{"compound": "CsBC2F8", "space_group": "No. 11", "system": "at 300 K", "method": "ML-DFT (r2SCAN)", "four phonon percent of heat carrying phonons scattering": 30.6}
{"compound": "In6Mg3Te12As2O3", "space_group": "No. 91", "method": "ML-r2SCAN+SOC", "conduction spin splitting [meV]": 0.6}
{"compound": "Li12Nb2NiAg6", "space_group": "R-3m", "method": "ML-DFT (r2SCAN)", "resistivity times mean free path [×10⁻¹⁶ Ω m²]": 24.3}
{"compound": "Ti3V3BPd2Pt18", "space_group": "No. 123", "method": "ML-DFT (r2SCAN)", "sunlight absorbed by an opaque piece [%]": 35.7}
{"compound": "Mn3Tl3Ge2As7Se13", "space_group": "R3m", "method": "ML-r2SCAN+rVV10 and r2SCAN", "largest longitudinal d [pC/N]": 12.3}
{"compound": "Sr3Cu2Ge6Pt4", "space_group": "No. 111", "method": "ML-DFT (r2SCAN)", "elastic constant (C13) [GPa]": 84}
{"compound": "WKSr2O6", "space_group": "No. 14", "system": "(010) surface, from the bulk band edges", "method": "ML-DFT (r2SCAN)", "electron affinity [eV]": 4.95}
{"compound": "ZnLaSi3", "space_group": "No. 107", "method": "ML-DFT (r2SCAN)", "plasmonic quality −ε1/ε2 at 633 nm": 0.16}